According to ML-HSE, BaNbF7 in P21/m has an ion-clamped dielectric constant of 2.41.
According to ML-r2SCAN+rVV10, amorphous Ge74Mg14B12 oxide (remark: a learned potential made the glass) has a tensile modulus of 55 GPa.